Crystal & Symmetry & System & Theory & Remark & (-/0) thermodynamic transition level above the valence band edge [eV] \\
\hline
Ba3(PO4)2 & P2_1/c & antisite P on the Ba sublattice & ML-DD-RSH-CAM & further charges may be stable & 6.10 \\